Neural-network predictions for known or invented materials.

With ML-PBEsol+U, we obtain for Ir3LuPr16O28 (P-6m2, hexagonal) a high-frequency dielectric constant of 5.6. With ML-HSE06, we obtain for NdB2P2O8F3 (P212121) a high-frequency dielectric constant of 2.5. With ML-HSE06, we obtain for TiDy2O5 (P2_1/c, monoclinic) a high-frequency dielectric constant of 3.7. Calculations on Cd4Al6O12Te (I-43m) with ML-r²SCAN yield a high-frequency dielectric constant of 3.3.